Machine-learning estimates, not calculations

FePd (001)/V3Sn (110) interface by ML-predicted r2SCAN+rVV10 => work of separation W_sep 5.92 J m⁻²
P63/mmc NbSe2(0001) on Pm-3m TiIr3(100) by ML-predicted r2SCAN+rVV10 => work of separation W_sep 2.57 J m⁻²
P6/mmm LaZn5(11-21) on Pm-3m TiRu(100) by ML-predicted r2SCAN+rVV10 => work of separation W_sep 3.86 J m⁻²
Ti (10-11)/MgF2 (101) interface by ML-predicted r2SCAN+rVV10 (remark: this method failed a lab check: work of separation) => work of separation W_sep 1.2 J m⁻²
Ti6Ge5 (011)/LaSeF (10-10) interface by ML-predicted r2SCAN+rVV10 (remark: this method failed a lab check: work of separation) => work of separation W_sep 0.89 J m⁻²
CuPd (110) coating on zinc blende-type BN (110) by ML-predicted r2SCAN+rVV10 (remark: this method failed its lab check) => work of separation W_sep 1.62 J m⁻²
Ir (111) coating on Nb2C (01−11) by ML-predicted r2SCAN+rVV10 (remark: this method has passed no lab check, and failed one on pairs that react) => work of separation W_sep 4.9 J m⁻²
Nb2Se3 (10-1)/Sr2Nb2O7 (010) interface by ML-predicted r2SCAN+rVV10 (remark: this method failed a lab check: work of separation) => work of separation W_sep 0.35 J m⁻²
TaSb2 (001)/Pd (111) interface by ML-predicted r2SCAN+rVV10 => work of separation W_sep 4.13 J m⁻²
Fd-3m MgCu2(100) on R-3m NaInSe2(11-20) by ML-predicted r2SCAN+rVV10 (remark: this method failed a lab check: work of separation) => work of separation W_sep 1.38 J m⁻²
ZrGe2 (010)/Bi2Al4O9 (010) interface by ML-predicted r2SCAN+rVV10 (remark: this method failed a lab check: work of separation) => work of separation W_sep 1.53 J m⁻²
TbTe (100)/BaAg5 (10-10) interface by ML-predicted r2SCAN+rVV10 => work of separation W_sep 1.05 J m⁻²
PbI2 (0001)/La2GeI2 (0001) interface by ML-predicted r2SCAN+rVV10 => work of separation W_sep 0.19 J m⁻²
TiO2 (101) [P42/mnm]/tetragonal GeO2 (110) interface by ML-predicted r2SCAN+rVV10 => work of separation W_sep 1.05 J m⁻²
Sb (01-15)/CaCl2 (100) interface by ML-predicted r2SCAN+rVV10 (remark: this method failed a lab check: work of separation) => work of separation W_sep 0.18 J m⁻²
Tl (0001) coating on polar orthorhombic hafnia-type ZrO2 (110) by ML-predicted r2SCAN+rVV10 (remark: this method failed a lab check: a work of adhesion's change between two substrates) => work of separation W_sep 0.64 J m⁻²